ML-r²SCAN with hybrid band edges predicts that amorphous Sr0.7Mg0.3O1 on Ga2AsP (remark: a learned potential made the glass; this method failed a lab check) has a conduction band discontinuity (Sr₀.₇Mg₀.₃O₁ minus Ga₂AsP) of 1.0 eV.